Estimates for ideal, clean interfaces

| formula | theory | remark | work of separation [J m⁻²] |
|---|---|---|---|
| tetragonal CrO2(101)/hexagonal SrPd5(10-10) | estimated r2SCAN+rVV10 | - | 2.3 |
| Ni(111) deposited on TaSi2(11−21) | estimated r2SCAN+rVV10 | this method has passed no lab check, and failed one on pairs that react | 4.5 |
| cubic RuAl(100)/cubic antiperovskite Sr3BiN(110) | estimated r2SCAN+rVV10 | this method failed a lab check: work of separation | 2.3 |
| trigonal ZrTe2(0001)/cubic SrF2(111) | estimated r2SCAN+rVV10 | this method failed a lab check: work of separation | 0.3 |
| L12 TmIn3(100)/cubic Sr3SnO(100) | estimated r2SCAN+rVV10 | - | 1.4 |
| cubic SrO(100)/cubic C(110) | estimated r2SCAN+rVV10 | - | 0.6 |
| hexagonal Pd2Ge(11-21)/trigonal Ho2O2Se(01-11) | estimated r2SCAN+rVV10 | this method failed a lab check: work of separation | 1.1 |
| body-centered cubic Nb(110)/rhombohedral NaYS2(10-11) | estimated r2SCAN+rVV10 | this method failed a lab check: work of separation | 1.5 |
| tetragonal Hf2Si(211)/L12 ThRh3(100) | estimated r2SCAN+rVV10 | - | 5.6 |
| face-centered cubic Pt(111)/full-Heusler Co2MnSn(100) | estimated r2SCAN+rVV10 | - | 4.7 |
| Im-3m Nb(111) on I4/mmm Pt2Si(100) | estimated r2SCAN+rVV10 | - | 4.3 |
| hexagonal Be(0001)/tetragonal K2HgO2(001) | estimated r2SCAN+rVV10 | this method failed a lab check: work of separation | 0.6 |